formula & space group & method & average sound velocity [km s⁻¹] \\
\hline
LaZnNi6B6 & I-4m2 & ML-r2SCAN & 3.9 \\
VCoTi2 & Pmmn & ML-r2SCAN & 3.6 \\
Ca2Ti2NiP2O13 & Pc & ML-r2SCAN+U & 4.3 \\
MgScAl10Ir4 & I-4 & ML-r2SCAN & 3.4 \\
Zn4SnO5 & Pm & ML-r2SCAN+rVV10 & 2.5 \\
CoV2Se4 & C2/m & ML-r2SCAN & 3.0 \\
AgZnAl6 & Amm2 & ML-r2SCAN & 3.1 \\
Sc4Pt3Ir & I4/mmm & ML-r2SCAN & 2.2 \\
FrSrAs & P4/nmm & ML-r2SCAN+rVV10 & 1.4 \\
Y2Ni3RhS4 & P-4m2 & ML-r2SCAN & 3.2 \\
Sc3Cd14Hg7BSe27 & P1 & ML-r2SCAN+rVV10 & 1.7 \\
La2Cr4GeIr7Rh7 & P4/nmm & ML-r2SCAN & 2.9 \\
LaMgCu2Zn & I-4m2 & ML-r2SCAN & 2.0 \\
Ba2CaGaP3 & C2/m & ML-r2SCAN+rVV10 & 2.7 \\
Ba3Sr2Mg3 & C2/m & ML-r2SCAN & 1.8 \\
Y5Co2 & I4/mmm & ML-r2SCAN & 2.5 \\